Machine-learning estimates, not calculations

{"compound": "CuAu(101) bonded to Ta-terminated ε-TaN-structured TaN(0001)", "method": "ML-r2SCAN+rVV10", "remark": "this method has passed no lab check, and failed one on pairs that react", "work of separation [J/m²]": 4.52}
{"compound": "Fm-3m Au(110) on Fm-3m Rb2Se(111)", "method": "ML-r2SCAN+rVV10", "remark": "this method failed a lab check: work of separation", "work of separation [J/m²]": 0.66}
{"compound": "orthorhombic TiSi(110) with a C49 ZrSi2(021) overlayer", "method": "ML-r2SCAN+rVV10", "work of separation [J/m²]": 2.26}
{"compound": "tetragonal Sr4As2O(001) with a tetragonal TaMoN(001) overlayer", "method": "ML-r2SCAN+rVV10", "remark": "this method failed a lab check: work of separation", "work of separation [J/m²]": 0.83}